Neural-network predictions for possibly hypothetical materials (not calculations).

Calculations on LiCr₅Si₈O₂₄ (space group C2) with ML-r2SCAN+U (remark: without LO-TO splitting) yield a highest Γ-point phonon frequency of 1172 cm⁻¹.

Calculations on CaZrN2 (space group P4/nmm) with ML-r2SCAN, without spin-orbit coupling, over all directions yield an electron band mass of 0.38 m_e.

Calculations on C₆H₅N₃O₂ (space group P1̄) with ML-r2SCAN+rVV10 yield an electron band mass of 5.7 m_e.

Calculations on La₂Sc₃AlNi₈Pt₃ (space group R3m) with ML-DFT-r2SCAN yield a shear modulus μ of 51 GPa.